Compound; Space group; Method; Result
Sn7Ni2Cu2V; P2/m; ML-r²SCAN; Drude plasma frequency 3.55 eV
Rh2GaMg13Sr; P1; ML-r²SCAN; Drude plasma frequency 3.42 eV
RhPd15Sn4Ni3Cd; P3m1; ML-r²SCAN; Drude plasma frequency 3.13 eV
CoLa2C4; Ibam; ML-r²SCAN; Drude plasma frequency 2.01 eV
Co6MnTa; Fm-3m; ML-r²SCAN; unscreened plasma frequency ω_p from the r²SCAN functional 3.81 eV
BiCr2K6Te7; C2/m; ML-r²SCAN+rVV10; Drude plasma frequency 0.79 eV
Pt10Cu3Ga8Y4; P-3m1; ML-r²SCAN; Drude plasma frequency 4.01 eV
Pd7Mn3; Cmmm; ML-r²SCAN; Drude plasma frequency 3.99 eV
Sn2InV9; P-3c1; ML-r²SCAN; Drude plasma frequency 1.39 eV
NiVNb; Amm2; ML-r²SCAN; Drude plasma frequency 1.96 eV
Ti4Ni3Si; R-3m; ML-r²SCAN; Drude plasma frequency 2.45 eV
Co4Pd4Ca3; Immm; ML-r²SCAN; Drude plasma frequency 3.19 eV
Er8Mg6Ge12Ir15Pt5; P1; ML-r²SCAN; Drude plasma frequency 2.23 eV
Rh3IrFe3Mn3Ca8; Cm; ML-r²SCAN; Drude plasma frequency 1.83 eV
Nd10ZnGa12Pd3; I4/mmm; ML-r²SCAN; Drude plasma frequency 2.07 eV
Au5Pt6Pd6Mn3; P1; ML-r²SCAN; Drude plasma frequency 3.44 eV
In2IrLa4; C2/m; ML-r²SCAN; Drude plasma frequency 2.57 eV
AuAg2Pt; Cmmm; ML-r²SCAN; Drude plasma frequency 6.99 eV
Yb3Ge6Ir2Pd; Immm; ML-r²SCAN; Drude plasma frequency 2.37 eV
Al8TaTi3; Imm2; ML-r²SCAN; Drude plasma frequency 3.07 eV
LaLuN2; P4/mmm; ML-r²SCAN; unscreened plasma frequency ω_p from the r²SCAN functional 1.25 eV
Y4AgGe3; Pmm2; ML-r²SCAN; Drude plasma frequency 2.67 eV
ordered Ta0.75Nb0.25S2; R-3m; ML-r²SCAN+rVV10; Drude plasma frequency 3.81 eV
Ga5Rh2La5; C2/m; ML-r²SCAN; Drude plasma frequency 2.58 eV
Hf2MoRu5B2; P4/mbm; ML-r²SCAN; Drude plasma frequency 2.42 eV
Te2Cu2SbP; P-6m2; ML-r²SCAN; Drude plasma frequency 2.24 eV
O2Pd4Ge3Sc; P-4m2; ML-r²SCAN; Drude plasma frequency 3.97 eV
Ga4InMg2; Imm2; ML-r²SCAN; Drude plasma frequency 5.92 eV
Au7Cu7Al2MnSc3; R-3m; ML-r²SCAN; Drude plasma frequency 4.05 eV
SrIr3GaAl2; P4/nmm; ML-r²SCAN+rVV10; Drude plasma frequency 3.79 eV
Pt4Co3Ga22Tm6; P-1; ML-r²SCAN; Drude plasma frequency 2.82 eV
PdHg4; Im-3m; ML-r²SCAN; Drude plasma frequency 4.38 eV